Rough figures, taken from calculations and perturbed at random

[approximate HSE] m-HfO₂, H-Ba pair (Hᵢ–Ba_Hf): binding energy (positive if they attract) (Fermi level at mid-gap) = 1 eV